{"formula": "Zr17.5Ca16.4P4.2O61.9 glass", "xc": "ML-r²SCAN", "remark": "a learned potential made the glass", "static dielectric constant": 16.0}
{"formula": "amorphous Hf48Nb25Cr14Al13 oxide", "xc": "ML-r²SCAN", "remark": "a learned potential made the glass", "static dielectric constant": 17.5}